ML-r²SCAN with HSE06 band edges predicts that La_Sr in orthorhombic SrEu2(AsO4)2 [Amm2, orthorhombic] (growth conditions giving the lowest defect formation energy) (remark: further charges may be stable) has a formation energy with Fermi level in mid gap of 0.6 eV. ML-r²SCAN+rVV10 gives amorphous hafnium tantalum aluminum oxide (Hf0.82Ta0.13Al0.05O2.04) (remark: a learned potential made the glass) a formation energy of -3.6 eV/atom. ML-r²SCAN with HSE06's shift predicts that amorphous lanthanum silicon boron zirconium oxide (Si/(La+Si+B+Zr) = 0.23, B/(La+Si+B+Zr) = 0.18, Zr/(La+Si+B+Zr) = 0.12) (remark: a learned potential made the glass; this method failed a lab check) has a predicted Tauc gap of 5.7 eV. ML-r²SCAN with HSE06 band edges gives P_i in triclinic LaAl4In3Sb2P6 [P-1, triclinic] (remark: further charges may be stable) a transition level above valence band (+1/0) of 0.4 eV. ML-r²SCAN with HSE06's shift gives amorphous Ti59Si41 oxynitride with 39% N (remark: a learned potential made the glass; this method failed a lab check) a predicted Tauc gap of 3.3 eV. ML-DFT-r2SCAN predicts that monoclinic K2Tl10Se3O3 [C2/c, monoclinic] has a static dielectric constant of 27. ML-DFT-r2SCAN predicts that a tetragonal ZrCu2As2(114) slab [I4/mmm, tetragonal] has a surface energy of 0.5 J/m2. an ML model of a dielectric-dependent hybrid + SOC predicts that SrZrO3/PbSnO3 on a (001) PbZr0.25Sn0.75O3 substrate (remark: this method failed a lab check) has a hole barrier from the first layer into the second of -1.0 eV. ML-r²SCAN+rVV10 predicts that trigonal SiO2 (01-11)/cubic CoSi (110) (remark: this method failed a lab check) has a work of separation of 1.5 J/m². ML-r²SCAN+rVV10 gives triclinic SiAsH5SeO2 [P-1, triclinic] (remark: without LO-TO splitting) a highest zone-center phonon of 3502 cm-1. ML-DFT-HSE06 gives rhombohedral Mg3Zn3Fe4O12 [R3m, rhombohedral] a predicted band gap of 2.9 eV. ML-r²SCAN with HSE06 band edges gives O vacancy in La4Al6O15 [C2/c] (remark: further charges may be stable) a transition level above valence band (+1/0) of 4.1 eV. ML-r²SCAN+rVV10 with HSE06 band edges gives Nb(110) on YTaO4(−111) (M′-fergusonite structure) an electron barrier of 1.4 eV. ML-r²SCAN with HSE06 band edges gives V_P in monoclinic ZnH2P2O7 [C2/c, monoclinic] (growth conditions giving the lowest defect formation energy) (remark: further charges may be stable) a formation energy with Fermi level in mid gap of 5.2 eV. ML-DFT-r2SCAN gives a cubic LiHfNiAl(100) slab [F-43m, cubic] a surface energy of 2.1 J/m2. ML-DFT-r2SCAN gives Zr-doped Al at 700 K a free energy of segregation to grain boundaries of -0.4 eV.